Estimates from a network trained on simulations for real and hypothetical materials (not first-principles results).

monoclinic NaLaBr4 (space group P2/c, #13), (100) slab
functional: ML-r2SCAN+rVV10
IP: 7.57 eV

BaLaCoO4 (space group Cm)
functional: ML-r2SCAN+U
estimated bandgap energy: 0.55 eV

cubic Y9C3O2NF6 (space group I-43m, #217)
functional: ML-r²SCAN
enthalpy of formation: -2.74 eV/atom

amorphous Be0.6Si0.4O1.4/InGaAs2
functional: ML-r2SCAN with hybrid band edges
remark: a learned potential made the glass; this method failed a lab check
conduction band offset (insulator relative to the semiconductor): 4.40 eV

In4Se3(010)/Li3N(10-10)
functional: ML-r2SCAN+rVV10
remark: this method failed a lab check
work of separation W_sep: 0.64 J m⁻²

cubic TiWK2 (space group Fm-3m, #225), (211) slab
functional: ML-r²SCAN
work function Φ: 2.29 eV

I4/mmm In(101) on Fddd TiGe2(001)
functional: ML-r2SCAN+rVV10
remark: this method failed a lab check
work of separation W_sep: 1.64 J m⁻²

Si(100)/YCu5 interface, with interfacial Ge
functional: ML-r2SCAN with HSE06 band edges
remark: this method failed a lab check
Schottky barrier Φn: 0.24 eV

Tb3Bi (space group Pm-3m)
functional: ML-r²SCAN
unscreened plasma frequency: 3.97 eV

Ba3Ge2Si2Te (space group Cm), interstitial Mn
functional: an ML model of the study of a defect (r2SCAN+rVV10, against HSE06's band edges)
remark: further charges may be stable
defect formation energy E_f (EF at midgap, most favorable chemical potentials): 1.37 eV

orthorhombic LuCdO2Br (space group Pnma, #62)
functional: ML-HSE06+D3
enthalpy of formation: -2.35 eV/atom

Ta3B2(110)/Cu(111), coincidence cell 2
functional: ML-r2SCAN+rVV10
remark: this method failed a lab check
work of separation W_sep: 4.19 J m⁻²

trigonal Ca9Ge2Pd2Pt7 (space group P3m1, #156)
functional: ML-r²SCAN
bulk modulus B0: 70 GPa

I4/mmm Ca2ZnN2(001) on P63/mmc Ti2InC(0001)
functional: ML-r2SCAN+rVV10
remark: this method failed a lab check
work of separation W_sep: 2.60 J m⁻²

LaMg(100) contact to Ba3In2O6(001)
functional: ML-r2SCAN+rVV10 with HSE06 band edges
remark: this method failed a lab check
Schottky barrier Φn: -0.46 eV

monoclinic BaSc2Si3O10 (space group P21/m, #11), holmium replacing barium (Ho_Ba)
functional: ML-r2SCAN with HSE06 band edges
remark: further charges may be stable; 4f levels left out
transition level ε(+/0) measured from the VBM: 5.46 eV

Cd(10-10)/single-layer PtS2 contact
functional: ML-r2SCAN+rVV10 with HSE06 band edges
remark: this method failed a lab check
Schottky barrier Φn: 0.72 eV

two-layer CuC2Se2O6F6
functional: ML-r2SCAN+rVV10
remark: this method failed a lab check
ideal work of separation: 0.202 J m⁻²

hexagonal Hf (space group P63/mmc, #194), dilute Mn dopant
functional: ML-r²SCAN
solution energy E_sol (elemental solute reference): 0.42 eV

ZnV2O6(10-1)/CuInSe2(101)
functional: ML-r2SCAN+rVV10
remark: this method failed a lab check
work of separation W_sep: 0.43 J m⁻²

amorphous Ta0.9Zn0.1O1.71N0.43 on InP
functional: ML-r2SCAN with hybrid band edges
remark: a learned potential made the glass; this method failed a lab check
conduction band offset (insulator relative to the semiconductor): 1.53 eV

amorphous Y0.6Lu0.4O1.5 on monolayer MoS2
functional: ML-r2SCAN with hybrid band edges
remark: a learned potential made the glass; this method failed a lab check
conduction band offset (insulator relative to the semiconductor): 3.41 eV

Cs2SrPuO4 (space group P2/m), (100) surface, from the bulk band edges
functional: ML-r²SCAN
IP: 1.72 eV

tetragonal CaRhTiGe2 (space group I-4m2, #119)
functional: ML-r²SCAN
shear modulus μ: 51 GPa